Q: What does ML-GGA-PBEsol give for the HfZnAl(011) surface (space group #74)?
A: The surface energy is 1.91 J/m2.

Q: What does ML-r²SCAN give for the Zn2CuGaTe4(110) surface (space group #121)?
A: The surface energy is 0.36 J/m2.